Estimates, from a fitted model

ML-estimated transverse velocity [km/s]
Y4SiAsS2 = 3.4
Li2S0.91Te0.09 (P21/c, #14) = 3.8
K8Zn17CuSb28 = 2.0
Cr2InLi = 2.5
O17SrTa4Ti3 = 3.3
K2Ni4P3 = 2.6
CrSnSe3 (R-3, #148) = 1.8